Machine-learning estimates, not calculations

Formula & Functional & Remark & Work of separation [J/m²] \\
\hline
Pm$\bar{3}$m MgAu(110)/Pna2$_{1}$ MgGeN$_{2}$(010) interface & estimated r²SCAN+rVV10 & this method failed a lab check: work of separation & 1.85 \\
Pm-3m CoGa(110) on R-3m RbLaS2(10-14) & estimated r²SCAN+rVV10 & this method failed a lab check: work of separation & 0.75 \\
Pa-3 RuS2(100) on P63/mmc WS2(0001) & estimated r²SCAN+rVV10 & - & 0.38 \\
P$\bar{6}$m2 NbN(10$\bar{1}$2)/Fm$\bar{3}$m PbS(100) interface & estimated r²SCAN+rVV10 & this method failed a lab check: work of separation & 2.77 \\
Pm$\bar{3}$m CsAu(110)/Pnma GeSe(100) interface & estimated r²SCAN+rVV10 & - & 0.46 \\
Fdd2 TiP$_{2}$S$_{6}$(100)/Fm$\bar{3}$m MgSe(100) interface & estimated r²SCAN+rVV10 & - & 0.19 \\
Fm$\bar{3}$m GeTe(110)/P2$_{1}$/m ZrS$_{3}$(001) interface & estimated r²SCAN+rVV10 & - & 0.3 \\
Ti-terminated PbTiO$_{3}$(100)/AgMg(110) interface & estimated r²SCAN+rVV10 & this method failed a lab check: a work of adhesion's change between two substrates & 1.31 \\
P6/mmm LaCu$_{2}$(10$\bar{1}$0)/R$\bar{3}$ BiI$_{3}$(01$\bar{1}$2) interface & estimated r²SCAN+rVV10 & this method failed a lab check: work of separation & 2.03 \\
P6$_{3}$/mcm Hf$_{5}$Ge$_{3}$(10$\bar{1}$0)/Immm Ti$_{3}$B$_{4}$(001) interface & estimated r²SCAN+rVV10 & - & 3.55 \\
Fm-3m YSb(100) on R-3m Ba3Nb2O8(0001) & estimated r²SCAN+rVV10 & this method failed a lab check: work of separation & 0.27 \\
Pmn21 WTe2(001) on P213 CoSi(110) & estimated r²SCAN+rVV10 & - & 0.62 \\
Sn(100) on Zr-ended SrZrO3(010) (orthorhombic perovskite structure) & estimated r²SCAN+rVV10 & this method failed a lab check: a work of adhesion's change between two substrates & 0.69 \\
R-3c AlF3(10-14) on I4/mcm SrS2(112) & estimated r²SCAN+rVV10 & - & 0.88 \\
Fm$\bar{3}$m ThSe(100)/I4/mcm Hf$_{2}$Ge(101) interface & estimated r²SCAN+rVV10 & - & 1.94 \\
Pa-3 CuS2(110) on R-3m KErS2(10-14) & estimated r²SCAN+rVV10 & this method failed a lab check: work of separation & 0.61 \\
R$\bar{3}$m SrSn$_{2}$As$_{2}$(0001)/P6$_{3}$/mmc TlInS$_{2}$(0001) interface & estimated r²SCAN+rVV10 & this method failed a lab check: work of separation & 0.31 \\
I41/amd YSi2(001) on Pm-3m ZrRu(100) & estimated r²SCAN+rVV10 & - & 4.61 \\
I$\bar{4}$2d MgGeAs$_{2}$(001)/C2/c Li$_{3}$TaO$_{4}$(001) interface & estimated r²SCAN+rVV10 & - & 0.67 \\
Fm$\bar{3}$m Al(100)/P4/mmm TiAl(101) interface & estimated r²SCAN+rVV10 & - & 3.03 \\
I4/mmm Pt2Si(112) on Pm-3m TmAu(110) & estimated r²SCAN+rVV10 & - & 3.29 \\
P2$_{1}$2$_{1}$2$_{1}$ Rb$_{2}$S$_{5}$(001)/Fm$\bar{3}$m Li$_{3}$Sb(100) interface & estimated r²SCAN+rVV10 & - & 1.02 \\
P63/mmc AuSn(0001) on Fm-3m HfN(100) & estimated r²SCAN+rVV10 & - & 1.91 \\
P$\bar{6}$m2 NbN(10$\bar{1}$0)/P$\bar{3}$m1 HfTe$_{2}$(0001) interface & estimated r²SCAN+rVV10 & - & 0.43 \\